All values below are estimates from a machine-learned model of what the named method would give, not calculations or measurements. Some random noise has been added.

With exchange and correlation described by surrogate HSE06, the binding energy (cost of moving the two defects far apart, all species neutral) for Ga on a host lattice site next to Sn on a host lattice site in Ge (Fd-3m) is about 0.0 eV.
Note on a vacancy decorated with three Ga and one Be on adjacent substitutional sites in Si: total neutral-cluster binding energy with surrogate HSE06 is about 5.3 eV.
Within surrogate HSE06, the pair binding energy (neutral charge states, negative if unbound) for a single Mg atom replacing Ge and interstitial O in adjacent positions in the germanium lattice comes to 1.15 eV.
The predicted pairing energy (isolated neutral defects minus neutral pair, positive if bound) for the nearest-neighbour pair of an interstitial Li atom and an extra Pd atom between lattice sites in SiGe (F-43m), using surrogate HSE06, is about 1.13 eV.
The surrogate HSE06 number for the neutral complex binding energy of the 1NN complex of an interstitial Fe atom with one vanadium atom in an interstitial position in germanium is about 2.34 eV.
Property: stepwise interstitial binding energy; system: the defect in Ge made by adding the B interstitial to a vacant site bordered by one Bi in substitutional positions (remark: all defects neutral); surrogate HSE06 value: 4.58 eV.
With surrogate HSE06, the complex binding energy (sum of the two neutral formation energies minus that of the neutral pair) for Sc substituting for Si immediately neighbouring a single B atom replacing Si in Si (Fd-3m) is about 1.1 eV.
Estimated sequential binding energy (energy with which the preformed neutral cluster holds one further neutral interstitial) for interstitial Nb held at a single SiV defect in Ge (Fd-3m) (surrogate HSE06): 3.8 eV.
Next is SiGe (F-43m) with Ni substituting for Ge sitting right next to an interstitial Cr atom, where surrogate HSE06 puts the pair dissociation energy (energy needed to split the neutral pair into isolated neutral defects) at 1.83 eV.
If surrogate HSE06 is used for the nearest-neighbour configuration of W substituting for Ge and a single N interstitial in germanium, the resulting binding energy (neutral pair relative to its separate neutral parts, positive if bound) is 2.7 eV.
Estimated pair binding energy (energy of the isolated neutral defects minus that of the neutral pair) for Na at a site normally held by Si in the first coordination shell of H occupying one Ge site in SiGe, ordered as zinc blende (the real alloy is random) (surrogate HSE06): 2.7 eV.
The entry for an extra Pd atom between lattice sites held at a vacancy with two Ge on neighbouring lattice sites in Si records the surrogate HSE06 interstitial binding energy (relative to the existing neutral cluster and a distant neutral interstitial, positive if bound) as 3.9 eV.
The surrogate HSE06 functional places the binding energy (separated minus paired, all defects neutral) for a single vanadium atom replacing Si next to F at a site normally held by Ge in SiGe, ordered as zinc blende (the real alloy is random) at 2.54 eV.
System: an interstitial Sc atom with Ta on the Ge sublattice as its nearest neighbour in SiGe; functional: surrogate HSE06; neutral complex binding energy: 1.5 eV.
The surrogate HSE06 neutral-state binding energy for a single W atom replacing Ge directly beside B at a site normally held by Ge in SiGe, ordered as zinc blende (the real alloy is random) is -0.1 eV.
